Estimated by a model fitted to DFT

Task: estimate the ML-r²SCAN+rVV10 result for Ti3O (10-10) on Pa (101).
Answer: interfacial work of separation 3.7 J m⁻²

Q: What does ML-r²SCAN+rVV10 give for Ni2B (101) on Bi2SiO5 (110) (remark: this method failed a lab check: work of separation)?
A: The interfacial work of separation is 1.2 J m⁻².

Task: estimate the ML-r²SCAN+rVV10 result for FeNi (100) on YPO4 (100) (remark: this method failed a lab check: work of separation).
Answer: interfacial work of separation 0.9 J m⁻²

Q: What does ML-r²SCAN+rVV10 give for LuS (100) on PdS2 (001) (remark: this method failed a lab check: work of separation)?
A: The interfacial work of separation is 1.8 J m⁻².

Task: estimate the ML-r²SCAN+rVV10 result for SrS (100) on CaAgAs (10-10).
Answer: interfacial work of separation 0.8 J m⁻²

Q: What does ML-r²SCAN+rVV10 give for Zr3Te (100) on Mo2B (001)?
A: The interfacial work of separation is 3.5 J m⁻².

Task: estimate the ML-r²SCAN+rVV10 result for LaN (100) on InP (100).
Answer: interfacial work of separation 1.2 J m⁻²

Task: estimate the ML-r²SCAN+rVV10 result for SnWO4 (010) on GaF3 (0001).
Answer: interfacial work of separation 0.8 J m⁻²

Q: What does ML-r²SCAN+rVV10 give for Fm-3m LiCl(100) on Fm-3m CaO(100)?
A: The interfacial work of separation is 0.4 J m⁻².

Task: estimate the ML-r²SCAN+rVV10 result for P63/mmc C(0001) on R-3 SbI3(0001) (remark: this method failed a lab check: work of separation).
Answer: interfacial work of separation 0.2 J m⁻²

Q: What does ML-r²SCAN+rVV10 give for Pt (110) on Li2S (110) (remark: this method failed a lab check: work of separation)?
A: The interfacial work of separation is 2.1 J m⁻².

Q: What does ML-r²SCAN+rVV10 give for Ir (111) on HfSi2 (021)?
A: The interfacial work of separation is 4.8 J m⁻².